These calculated values have been blurred a little, so none is exact

Y3Al5O12 (Ia-3d), +3 state of Fe atom at an interstitial site, garnet, unpaired electrons: 5
functional: approximate r2SCAN
migration barrier (in all three dimensions): 1.23 eV

bulk hexagonal BN, As on N moving with a neighbouring V_N in the +1 charge state
functional: approximate r2SCAN
rate-limiting migration barrier (within the (0 0 1) plane): 5.38 eV

GaSb (F-43m), interstitial Ru atom [0], zinc-blende, unpaired electrons: 2
functional: approximate r2SCAN
remark: The search reached its limit of time before it had tried every likely hop, so a lower path is likelier than usual
migration barrier (in all three dimensions): 1.12 eV

YOF (R-3m), Zn_i, q = +2, rhombohedral
functional: approximate r2SCAN
energy barrier for diffusion (excluding formation) (within the (0 0 1) plane): 3.09 eV

rock-salt TiN, Re on the Ti site paired with a Ti vacancy
functional: approximate r2SCAN
activation energy for migration (in all three dimensions): 4.09 eV

LaAlO3, Li in interstitial configuration with charge +1, rhombohedral
functional: approximate HSE06
migration barrier (in all three dimensions): 1.02 eV

ZrO2 (P21/c), Ga migration by the interstitial mechanism, monoclinic, charge +3
functional: approximate r2SCAN
migration barrier (within the (1 0 0) plane): 1.88 eV

Ti, Nb substituting Ti and migrating via a Ti vacancy, hcp
functional: approximate r2SCAN
kinetic barrier to long-range diffusion (within the (0 0 1) plane): 0.28 eV

Si, Se substituting Si and migrating via a Si vacancy, q = +1, diamond-cubic, unpaired electrons: 1
functional: approximate r2SCAN
remark: The lowest form's or the saddle's largest moves, in the smaller cell and then in HSE06, add up to over 0.8 Å, so HSE06's value is less sure
rate-limiting migration barrier (in all three dimensions): 2.17 eV

HfZrO4 (Pc), Pt_int in the 0 charge state, ordered ferroelectric
functional: approximate r2SCAN
migration barrier (along [1 0 0]): 1.33 eV

bixbyite In2O3, Ni interstitial with charge +2, unpaired electrons: 2
functional: approximate HSE06
migration energy (in all three dimensions): 1.04 eV

Ni (Fm-3m), Ru hopping via vacancies, fcc, on Ni's site, paired with a vacancy of Ni
functional: approximate r2SCAN
migration energy (in all three dimensions): 1.08 eV

hexagonal La2O3, F substituting O and migrating via a O vacancy [+1]
functional: approximate r2SCAN
remark: At the highest saddle the closed shell isn't the lowest electronic state; In r2SCAN a state with 2 unpaired electrons is lower at the lowest form or the saddle, and no path was calculated in it
energy barrier for diffusion (excluding formation) (within the (0 0 1) plane): 2.33 eV

ZnTe, Br_int with charge +1, zinc-blende
functional: approximate HSE06
remark: The final single points moved r2SCAN's barrier by -0.15 eV, so it depends on the k-points, or on which electronic state a run finds
migration barrier (in all three dimensions): 0.46 eV

HfO2, Ta_int carrying total charge +5, polar orthorhombic
functional: approximate HSE06
migration energy (along [0 0 1]): 2.34 eV

W (Im-3m), Ge on W moving with a neighbouring V_W, bcc
functional: approximate r2SCAN
rate-limiting migration barrier (in all three dimensions): 2.05 eV

wurtzite GaN, Ge in interstitial configuration, q = +2
functional: approximate HSE06
activation energy for migration (within the (0 0 1) plane): 1.25 eV

InP (F-43m), Ti_i^+4, zinc-blende
functional: approximate r2SCAN
activation energy for migration (in all three dimensions): 2.22 eV

YF3 (Pnma), vacancy-mediated O diffusion, orthorhombic, on F's site, paired with a vacancy of F, charge 0
functional: approximate r2SCAN
hopping barrier for long-range diffusion (in all three dimensions): 0.73 eV

Ta (Im-3m), vacancy-mediated Cr_Ta (V_Ta partner), bcc
functional: approximate r2SCAN
migration barrier (in all three dimensions): 1.54 eV

GeO2 (P3121), migration of interstitial Ni, α-quartz, charge +1, unpaired electrons: 1
functional: approximate r2SCAN
rate-limiting migration barrier (along [0 0 1]): 0.02 eV

hafnon, HfSiO4, +2 state of interstitial Zr
functional: approximate HSE06
migration barrier (along [0 0 1]): 0.31 eV

3C-SiC, +1 state of K interstitial, unpaired electrons: 2
functional: approximate r2SCAN
remark: If the spin changes on the way, to 0 unpaired electrons, the barrier in r2SCAN could be as low as 1.42 eV; If the spin changes on the way, to 0 unpaired electrons, the barrier in HSE06 could be as low as 1.24 eV
activation energy for migration (in all three dimensions): 1.59 eV

SiO2, B_int carrying total charge -1, α-quartz
functional: approximate r2SCAN
remark: The r2SCAN search in the smaller supercell gave a path whose top lies 0.4 eV above this path's highest saddle in that same cell
energy barrier for diffusion (excluding formation) (in all three dimensions): 2.54 eV

LiTaO3, As_int [+5], rhombohedral
functional: approximate r2SCAN
remark: The lowest form's or the saddle's largest moves, in the smaller cell and then in HSE06, add up to over 0.8 Å, so HSE06's value is less sure
migration energy (in all three dimensions): 3.21 eV

SrTiO3, +1 state of the interstitial Li atom, tetragonal
functional: approximate r2SCAN
energy barrier for diffusion (excluding formation) (in all three dimensions): 0.77 eV

SiGe (F-43m), diffusing Co interstitials carrying total charge 0, ordered zinc-blende, unpaired electrons: 1
functional: approximate r2SCAN
remark: The lowest form's or the saddle's largest moves, in the smaller cell and then in HSE06, add up to over 0.8 Å, so HSE06's value is less sure; In HSE06 the form with 3 unpaired electrons is 0.11 eV lower, and its own barrier is 0.89 eV
energy barrier for diffusion (excluding formation) (in all three dimensions): 0.31 eV

Au (Fm-3m), Pt_Au bound to a nearest-neighbour Au vacancy, fcc
functional: approximate r2SCAN
migration energy (in all three dimensions): 1.45 eV

BeO (P63mc), S migration by the vacancy mechanism, wurtzite, on O's site, paired with a vacancy of O, charge +2
functional: approximate HSE06
migration barrier (within the (0 0 1) plane): 2.99 eV

GaAs (F-43m), Al on the Ga site paired with a Ga vacancy [-3], zinc-blende
functional: approximate HSE06
migration barrier (in all three dimensions): 1.94 eV

Sc2O3 (Ia-3), C migration by the vacancy mechanism, bixbyite, on O's site, paired with a vacancy of O, charge 0
functional: approximate HSE06
rate-limiting migration barrier (in all three dimensions): 2.15 eV

zinc-blende AlAs, +1 state of interstitial P atoms
functional: approximate r2SCAN
kinetic barrier to long-range diffusion (in all three dimensions): 0.79 eV